# Estimates from a network trained on simulations for possibly hypothetical materials

Calculations on C2 Nb4 S1 Sn1 in P-6m2 with ML-DFT (r2SCAN) yield a C12 of 104 GPa. Calculations on Ti5ZnNi4 in P4/mmm with ML-DFT (r2SCAN) yield a C12 of 116 GPa. With ML-DFT (r2SCAN), we obtain for Co2 Hg3 Mg9 Pt4 Y9 in P3m1 a C12 of 51 GPa. With ML-DFT (r2SCAN), we obtain for Cu1 Si1 Sn1 in P6₃mc a C12 of 62 GPa. Calculations on Sc14Ni2Sn7Se10 in P1 with ML-DFT (r2SCAN) yield a C12 of 42 GPa. Calculations on Au15 Fe5 Pd6 Sb4 Sr18 in Immm with ML-DFT (r2SCAN) yield a C12 of 41 GPa. Calculations on As1 C2 Hf4 O1 in C2 with ML-DFT (r2SCAN) yield a C12 of 110 GPa. Calculations on Mg₅Co₁₂Cu₈Ge₅ (magnesium cobalt copper germanide) in P-4m2 with ML-DFT (r2SCAN) yield a C12 of 73 GPa. Calculations on Li3ThMg2GaSi6 in P-6m2 with ML-DFT (r2SCAN) yield a C12 of 48 GPa. With ML-DFT (r2SCAN), we obtain for Zn₃Mg₂Cu₂P₄ (zinc magnesium copper phosphide) in P-3m1 a C12 of 70 GPa. Calculations on the Ir-Sc compound Ir₅Sc₇ in I-4m2 with ML-DFT (r2SCAN) yield a C12 of 103 GPa. With ML-DFT (r2SCAN), we obtain for SrHf₂O₅ (strontium hafnium oxide) in C2/m a C12 of 89 GPa. With ML-DFT (r2SCAN), we obtain for Ge2 O7 Pd1 Zn1 in P2₁ a C12 of 135 GPa. With ML-DFT (r2SCAN), we obtain for Zr₅O₃ (zirconium oxide) in P-3c1 a C12 of 118 GPa. With ML-r2SCAN+rVV10, we obtain for Ba₃IrAs₄ (barium iridium arsenide) in Immm a C12 of 31 GPa. With ML-r2SCAN+rVV10, we obtain for Al3Te2As in I4/mmm a C12 of 49 GPa. Calculations on S2 Se6 Th1 W6 in R-3 with ML-r2SCAN+rVV10 yield a C12 of 62 GPa. With ML-DFT (r2SCAN), we obtain for the La-Pt-Ga-Sn compound La₂Pt₄GaSn₃ in P-4m2 a C12 of 74 GPa. With ML-r2SCAN+rVV10, we obtain for LaMgAlSe₄ (lanthanum magnesium aluminum selenide) in Imma a C12 of 40 GPa. With ML-r2SCAN+U, we obtain for As2 Ni3 O8 in P2₁/c a C12 of 79 GPa. With ML-r2SCAN+rVV10 and r2SCAN, we obtain for Sb2OS2 in R3m a C12 of 41 GPa. Calculations on the Sc-Mg compound ScMg₁₃ in Fm-3c with ML-DFT (r2SCAN) yield a C12 of 27 GPa. Calculations on BF in Pnma with ML-r2SCAN+rVV10 yield a C12 of 13 GPa. Calculations on LiMnLaO₃ (lithium manganese lanthanum oxide) in P-6 with ML-r2SCAN+U and HSE06 yield a C12 of 82 GPa.